compound; functional; remark; shift in threshold voltage [V]
a-SiO2/a-HfO2 heterostructure with a ternary oxide interlayer of 75 cation% Sn and 25 cation% La; ML-r2SCAN; "a learned potential made the glass; this method failed a lab check; the HfO2 is largely crystalline"; -0.196
amorphous SiO2/HfO2 with an oxide layer of 50% B and 50% Dy; ML-r2SCAN; "a learned potential made the glass; this method failed a lab check; the HfO2 is largely crystalline"; -0.260